Neural-network predictions for possibly hypothetical materials.

compound; space group; method; Re(ε) at 633 nm
Pt7Ge2Si2; Cmmm; ML-r²SCAN; -0.3